Estimated by a model fitted to DFT

The 1NN complex of one S atom in place of a host O atom with La at a site normally held by Al in sapphire (Al2O3) was studied in ML-HSE06, where its binding energy (positive if they attract) (La_Al(0) + S_O(0) → La_Al–S_O(0)) equals 0.35 eV.
The Al_Ge-Zr_Ge complex in rutile GeO2 [P42/mnm] was studied in surrogate HSE06, where its binding energy (positive if they attract) (between neutral defects) equals 0.12 eV.
One Mg atom in place of a host B atom as a nearest neighbour of an extra Li atom between lattice sites in cubic BN was studied in estimated HSE06, where its binding energy with pair and constituents neutral equals 6.55 eV.
Within ML-HSE06, As on O's site next to Zn on Sr's site in tetragonal SrTiO3 is found to have a binding energy (positive if they attract) (Fermi level at the host's own trapped hole's level) of 1.25 eV.
The 1NN complex of one Co atom in an interstitial position with the N_i defect in wurtzite GaN [P63mc] was studied in estimated HSE06, where its neutral-state association energy equals 2.16 eV.
B occupying one Hf site adjacent to Ti occupying one Hf site in monoclinic HfO2 was studied in surrogate HSE06, where its binding energy (positive if they attract) (B_Hf(-1) + Ti_Hf(0) → B_Hf–Ti_Hf(-1)) equals 0.34 eV.
Within ML-estimated HSE06, a complex of Sb in place of one Sc atom and a C interstitial in cubic Sc2O3 [Ia-3] is found to have a neutral binding energy of 1.36 eV.
Within ML-predicted HSE06, Cl at an interstitial site directly beside the K_i defect in hexagonal La2O3 is found to have a binding energy (positive if they attract) (between neutral defects) of 2.91 eV.
The nearest-neighbour configuration of Ti substituting for Ga and a single Cl atom replacing As in zinc-blende GaAs was studied in ML-HSE06, where its charge-conserving binding energy for Cl_As(+2) + Ti_Ga(0) → Cl_As–Ti_Ga(+2) equals 0.39 eV.
A complex of Ti on the Zn sublattice and the C_O substitutional defect at nearest-neighbour separation in zincite (ZnO) was studied in ML-HSE06, where its binding energy (positive if they attract) (between neutral defects) equals 2.14 eV.
Within ML-estimated HSE06, a complex of B replacing an In atom and Cl replacing an O atom in cubic In2O3 is found to have a binding energy in the neutral charge state of 0.91 eV.
Within ML-HSE06, Zn on the Al site beside a Br atom occupying a N site in wurtzite AlN [P63mc] is found to have a binding energy when E_F lies at the conduction band's bottom of 0.71 eV.
A complex of niobium substituting for carbon and interstitial cobalt in 3C-SiC [F-43m] was studied in ML-estimated HSE06, where its binding energy (positive if they attract) (Fermi level at the valence band's top) equals -0.8 eV.
Within surrogate HSE06, the first-neighbour pair formed by Mn at an interstitial site and Sn occupying one Si site in diamond cubic Si is found to have an equilibrium binding energy at mid-gap of 0.17 eV.
Within ML-estimated HSE06, a complex of a Cd_Si substitution and a Cu atom at an interstitial site in α-quartz SiO2 is found to have an energy released by the reaction Cd_Si(-2) + Cu_i(+1) → Cd_Si–Cu_i(-1) of 2.82 eV.
Within ML-predicted HSE06, the O-on-P substitution adjacent to a single Cl interstitial in zinc-blende InP is found to have a binding energy of the +2 complex of 0.44 eV.
Within estimated HSE06, titanium replacing a gallium atom beside molybdenum on the gallium site in β-Ga2O3 is found to have an energy lowering upon pairing, Mo_Ga(+1) + Ti_Ga(+1) → Mo_Ga–Ti_Ga(+2) of -0.32 eV.
Ag on Cu's site next to interstitial N in cuprite Cu2O was studied in ML-HSE06, where its association energy for Ag_Cu(0) + N_i(-1) → Ag_Cu–N_i(-1) equals 0.23 eV.
The nearest-neighbour configuration of Mg substituting for W and Si occupying one W site in 2H-WS2 [P63/mmc] was studied in estimated HSE06, where its binding energy (positive if they attract) (between neutral defects) equals 0.93 eV.
Within estimated HSE06, Ge on Be's site next to interstitial Cu in wurtzite BeO [P63mc] is found to have a pair binding energy for a Fermi level at the conduction band's bottom of 0.77 eV.
Within estimated HSE06, the nearest-neighbour pair of Ca on the Ce sublattice and the B_Ce substitutional defect in fluorite CeO2 is found to have an energy lowering upon pairing, B_Ce(0) + Ca_Ce(0) → B_Ce–Ca_Ce(0) of 1.21 eV.
Within estimated HSE06, a nearest-neighbor pair of W substituting for Sn and N on the O site in rutile SnO2 [P42/mnm] is found to have a reaction energy gain for N_O(-1) + W_Sn(+1) → N_O–W_Sn(0) of 1.17 eV.
A complex of a missing Ge atom and a Na atom at an interstitial site in zinc-blende SiGe (an ordered alloy) was studied in ML-predicted HSE06, where its binding energy (positive if they attract) (Fermi level at mid-gap) equals 1.23 eV.
Within ML-estimated HSE06, the Hf-on-Cd substitution and a single Si atom replacing Cd side by side in zinc-blende CdTe [F-43m] is found to have a binding energy (attraction positive) for Hf_Cd(+2) + Si_Cd(0) → Hf_Cd–Si_Cd(+2) of 0.3 eV.